Task: estimate the ML-r2SCAN result for H22C26SeSN6O4 (#2) (temp. 300 K).
Answer: lattice thermal conductivity κ_pure of isotopically pure material 1.34 W m-1 K-1

Task: estimate the ML-r2SCAN result for Ti2NiPdGe2 (Pm) (temperature: 300).
Answer: mean κ_lat at room temperature with no phonon–isotope scattering (r2SCAN phonon BTE) 15.2 W m-1 K-1